Surrogate-model predictions

ML-HSE06 run on orthorhombic Si2N2O, V_O defect in the first coordination shell of the V_N defect (remark: shallow levels aren't counted) finished: +3/+1 level relative to the VBM = 0.7 eV
ML-HSE06 run on 4H-SiC, one N atom in place of a host Si atom paired with a single Li interstitial at nearest-neighbour distance (remark: shallow levels aren't counted) finished: thermodynamic charge transition level (+1/0) from the valence band = 1.59 eV